BaCrF5 (P212121) | ML-r²SCAN+U | minimum lattice thermal conductivity 0.84 W/(m K)
Al8Mg3 (C2/m, monoclinic) | ML-r²SCAN | universal anisotropy index 0.101